According to ML-r2SCAN with HSE06 band edges, NbC on GaAs(001) (remark: this method failed a lab check) has an n-type barrier height of 0.49 eV.

At the ML-HSE06 level, Ni_Mg in MgSiP2 (magnesium silicon phosphide) in I-42d (remark: further charges may be stable) shows a (0/+1) charge transition level above the VBM of 0.13 eV.

At the ML-r2SCAN level, MgIn on BP(001) shows an interface energy E_int of 0.73 J m-2.

According to ML-r2SCAN+rVV10, Hf(0001) on CaMoO4(001) (scheelite structure) (remark: this method failed a lab check) has an ideal work of separation (W_sep) of 2.88 J m-2.

At the ML-r2SCAN+U level, La15Cu16ScO48 in R3 shows a modulus of rigidity of 81 GPa.

At the ML-r2SCAN+rVV10 level, Rb2Ga2Te3 in R-3 shows a modulus of rigidity of 8.9 GPa.

At the ML model of a dielectric-dependent hybrid with spin–orbit coupling level, the β-Al1.25In0.25Ga0.5O3–β-Al0.5In0.25Ga1.25O3 heterointerface, (001) orientation, at the in-plane lattice constant of β-Ga2O3 (remark: this method failed a lab check) shows a band offset VBM(β-Al1.25In0.25Ga0.5O3) − VBM(β-Al0.5In0.25Ga1.25O3) of -0.28 eV.

According to ML-r2SCAN, Ti3Nb2Cr20N24 in P4/mmm has a heat of formation of -0.96 eV/atom.

According to ML-r2SCAN+U and HSE06, SrAlFeSnO6 in Pc has an electronic part of the relative permittivity (ε_el) of 3.68.

At the ML-r2SCAN+rVV10 level, tetragonal Zr3Te (110) deposited on orthorhombic GeS (100) (remark: this method failed a lab check) shows a separation work of 3.06 J m-2.

At the ML-r2SCAN level, a (110)-oriented surface of Ca5MgMn4 in P4/mmm shows a vacuum work function of 2.95 eV.

At the ML-r2SCAN+rVV10 level, amorphous Se72Ga20Sn8 (remark: a learned potential made the glass) shows a density of 4.70 g/cm3.